Estimated by a model fitted to DFT

orthorhombic YCrO3(110) covered by cubic Rh(111)
functional: estimated r²SCAN+rVV10
remark: this method failed a lab check: work of separation
work of separation: 1.57 J/m²

tetragonal LuVO4(100) covered by tetragonal ZrO2(101)
functional: estimated r²SCAN+rVV10
work of separation: 1.37 J/m²